Calculated results with some random noise added

According to approximate r2SCAN, Ti migration by the interstitial mechanism in Si (Fd-3m) (diamond-cubic, charge 0, unpaired electrons: 2) has a migration barrier for 3D percolation of 1.52 eV.
According to approximate r2SCAN, As_i migration in rhombohedral LiTaO3 (No. 161) (charge state +5) (remark: The lowest form's or the saddle's largest moves, in the smaller cell and then in HSE06, add up to over 0.8 Å, so HSE06's value is less sure) has a migration barrier for 3D percolation of 2.9 eV.
According to approximate HSE06, F on O's site next to La on Hf's site in HfZrO4 (Pc) (an ordered alloy) has a (+1/0) donor level above the valence band of 0.62 eV.
According to approximate HSE06, the magnesium–vacancy complex (Mg_Ga–V_O) in β-Ga2O3 has a complex binding energy (energy released on pairing) for Mg_Ga′ + V_O^× -> (Mg_Ga-V_O)′ of 0.18 eV.
At the approximate HSE06 level, the fluorine–vacancy complex (F_O–V_O) in rhombohedral LaAlO3 shows a (+2/+1) double donor level above the valence band of 3.32 eV.
According to approximate HSE06, the lanthanum–lanthanum complex (La_Ca–La_Ca) in calcium fluoride (CaF2) (No. 225) (remark: the host may rearrange around La_Ca–La_Ca(-1); the host may rearrange around La_Ca–La_Ca(-2)) has a (-1/-2) double acceptor level above the valence band of 8.64 eV.
At the approximate HSE06 level, the hafnium–hydrogen complex (Hf_Al–H_i) in θ-Al2O3 shows a complex binding energy (energy released on pairing) for Hf_Al^• + H_i′ -> (Hf_Al-H_i)^× of 1.41 eV.
At the approximate HSE06 level, the titanium–yttrium complex (Ti_Hf–Y_Hf) in hafnium oxide (HfO2) (No. 29) (remark: the host may rearrange around Ti_Hf–Y_Hf(+1)) shows a complex binding energy (energy released on pairing) for Ti_Hf^• + Y_Hf^× -> (Ti_Hf-Y_Hf)^• of -0.28 eV.